## V2ScB4 (112) [Immm]
ML-r2SCAN meta-GGA results
γ_surf: 2.96 J/m2

## SnAg2Te3 (110) [Pnma]
ML-r2SCAN meta-GGA results
γ_surf: 0.20 J/m2

## Zr2Cu/β-Ga2O3(001)
ML-r2SCAN meta-GGA results
interfacial energy: -3.82 J/m2

## V3TaO10 [I4/mmm]
ML-r2SCAN meta-GGA results
electronic dielectric constant: 6.18

## Ag5AlS4 [P-421m]
ML-r2SCAN+rVV10 results
hole eff. mass: 1.07 mₑ

## Nb2AlC/ZnTe(110)
ML-r2SCAN meta-GGA results
interfacial energy: 0.70 J/m2

## MnU2Na2Br14 [P-1]
ML-r2SCAN+rVV10 results
average electron effective mass: 19.1 mₑ

## FePt/AlSb(001)
ML-r2SCAN meta-GGA results
interfacial energy: 0.20 J/m2

## PbSc2P [R-3m]
ML-r2SCAN+rVV10 results
bulk elastic modulus: 81 GPa

## GaAs0.875Sb0.125/In0.8125Al0.1875P on GaAs(110)
ML-HSE06 + SOC results
remark: this method failed a lab check
conduction band offset (In0.8125Al0.1875P relative to GaAs0.875Sb0.125): 0.12 eV

## rhombohedral Ga2O3(01-12) covered by NiSi2(110)
ML-r2SCAN+rVV10 with HSE06 band edges results
remark: this method failed a lab check
electron injection barrier: 0.66 eV

## YTi2Si4Ru7 [P-3m1]
ML-r2SCAN meta-GGA results
bulk elastic modulus: 227 GPa

## Pd7Mg4Sb4 [P-43m]
ML-r2SCAN meta-GGA results
bulk elastic modulus: 110 GPa

## glassy Si0.69La0.27Sr0.04O1.029N0.53
ML-r2SCAN meta-GGA results
remark: a learned potential made the glass
predicted bandgap energy with band tails included: 3.31 eV

## FeKSiO4 [Pc]
ML-r2SCAN+U and HSE06 results
electronic dielectric constant: 2.67

## MgLiKSbP [P4/nmm]
ML-r2SCAN meta-GGA results
formation energy from the elements: -0.67 eV/atom